Properties predicted by machine learning for known or invented materials (not simulated directly).

According to ML-r2SCAN meta-GGA, RuAu6In in Amm2 has a width of hyperbolic range of 0.00 eV. According to ML-r2SCAN+rVV10, CsCrPuS3 in Cmcm has a spin polarisation at Fermi level of 100 %.